# Values estimated by a neural network for known or invented materials

Compound  Space group  Method  Vibrational Helmholtz free energy at 200 K [meV per atom]
Sc$_3$P  Pnma, no. 62  ML-r²SCAN  22.1
CaInAsS  I4$_1$/a, no. 88  ML-r²SCAN  2.8
Ti$_4$CSb  C2/c, no. 15  ML-r²SCAN  35.6
Ni$_{12}$AgAu$_3$  Ima2, no. 46  ML-r²SCAN  9.7
SnSF$_4$  Pnma, no. 62  ML-r2SCAN+rVV10  23.7
Rb$_3$SnBr$_5$  Pnma, no. 62  ML-r2SCAN+rVV10  -34.5
La$_3$B$_5$ZrO$_{14}$  Cmcm, no. 63  ML-r²SCAN  90.0
Sr2NiRh  P-4m2  ML-r²SCAN  -12.9
C8H8BrN3O2S  P-1  ML-r2SCAN+rVV10  182.3
C$_{12}$H$_8$F$_2$OS  P$\bar{1}$, no. 2  ML-r2SCAN+rVV10  185.2
SrGa$_2$Ge$_2$  P$\bar{3}$m1, no. 164  ML-r²SCAN  -2.6
Sr$_3$Te$_2$O$_9$  P6$_3$/mmc, no. 194  ML-r²SCAN  48.8